ML-r2SCAN+rVV10 gives Ag31Ge6S63 glass (remark: a learned potential made the glass) a density ρ of 4.57 g cm⁻³.
ML-r2SCAN+rVV10 gives amorphous Hf72Si18La10 oxide (remark: a learned potential made the glass) a density ρ of 7.84 g cm⁻³.
ML-r2SCAN+rVV10 gives amorphous Ti76Ni24 oxide (remark: a learned potential made the glass) a density ρ of 4.21 g cm⁻³.
ML-r2SCAN predicts that Zn44Zr7N49 glass (remark: a learned potential made the glass) has a density ρ of 5.52 g cm⁻³.
ML-r2SCAN+rVV10 gives amorphous Ni93Bi7 oxide (remark: a learned potential made the glass) a density ρ of 6.29 g cm⁻³.
ML-r2SCAN+rVV10 predicts that Si0.56La0.24Hf0.2O1.321N0.373 glass (remark: a learned potential made the glass) has a density ρ of 5.04 g cm⁻³.
ML-r2SCAN+rVV10 gives amorphous Ti72B28 oxynitride with 37% N (remark: a learned potential made the glass) a density ρ of 3.66 g cm⁻³.
ML-r2SCAN+rVV10 gives 45.1GeO2·22Al2O3·32.9SiO2 glass (remark: a learned potential made the glass) a density ρ of 3.15 g cm⁻³.